Estimates, from a fitted model

Columns: ML-estimated Vickers hardness [GPa]; ML-estimated melting point [kelvins]; ML-estimated bulk modulus B [GPa]
Sr(MgBi)2: 1.97, 1300, 36.5
K12Sb4O13: 1.57, 970, 26.7
Ba3Mg6Cd3P8: 3.95, 1500, 51
K3ZnSiO9: 2.46, 950, 43.0
Zr0.18V0.82B2: 25.4, 3000, 243
Ti0.75W0.25C: 34.0, 3200, 279
Hf0.78Ti0.22C: 28.8, 3800, 237
Sc2O5: 8.5, 1700, 161
BClO: 2.73, 380, 10.4
Sr2Hg: 0.77, 1000, 22.2
Nb9Ni [Cmmm]: 4.73, 1900, 184
Sr6Yb23: 0.339, 1000, 15.3
RuGe0.36Sb2Te0.64: 4.61, 1200, 91
Ce2Nd3NbSe2O9: 6.6, 2100, 114
Hf5FeSn3: 5.6, 1900, 125
VH4ClO4: 1.22, 500, 22.4
TbCu6N5: 4.37, 1300, 134
B2Pd: 15.4, 1600, 225
FeSn6AsNO5 [Pmn21]: 3.16, 1000, 47.0
Co0.9Ir0.1Ge: 7.3, 1300, 167
Nb0.96Rh0.04 [Im-3m]: 1.73, 2500, 181
TbNa9S6: 1.14, 1300, 34.8
Tb3IrFe3Si2: 7.7, 1700, 114
Co2Pd7: 1.67, 1600, 184
DyMn2Si2: 5.5, 1900, 114
PdPt10S9: 5.7, 1400, 156
Al3IrFeCo: 8.2, 1700, 180
CoSbSe: 8.7, 1300, 112
Cs3GaPd2: 0.90, 650, 14.1
NiGeS: 7.0, 1200, 123
RbLaP4O12: 5.3, 1200, 54
Nb1.07Mn1.93: 7.8, 1800, 173